{"compound": "SrGeCr6", "space_group": "P4/mmm", "method": "ML-r²SCAN", "E_coh [eV per atom]": 3.30}